Surrogate-model predictions for materials that may not exist

Rb2SrPb2S4 (C2/m) / ML-r²SCAN+rVV10 / CBM effective mass: 0.44 m_e
AuAlWO6 (Pmma) / ML-r2SCAN meta-GGA / predicted bandgap: 1.34 eV